Surrogate-model predictions

Formula, Space group, System, Theory, Result
ZnTe, F-43m, "interstitial Zr atoms, q = +1, zinc-blende", ML-predicted HSE06, diffusion barrier 1.69 eV
monoclinic HfO2, -, P_O with a neighbouring V_O [-1], ML-predicted HSE06, activation energy for migration 3.19 eV